Machine-learning estimates, not calculations

Within surrogate r2SCAN, Sb hopping between interstitial positions in α-quartz GeO2 (+5 charge state) is found to have a migration barrier of 1.59 eV.
Within ML-predicted r2SCAN, vacancy-assisted diffusion of substitutional Re on Si sites in Si (+1 charge state) is found to have a migration barrier of 1.91 eV.